Rough figures, taken from calculations and perturbed at random

formula & space group & system & theory & remark & (0/-1) level measured from the valence band maximum [eV] \\
\hline
HfZrO4 & Pc & nearest-neighbor pair of a vacancy on the hafnium site and silicon substituting for hafnium, an ordered alloy & approximate HSE06 & the host may rearrange around Si_Hf–v_Hf(0); the host may rearrange around Si_Hf–v_Hf(-1) & 1.52 \\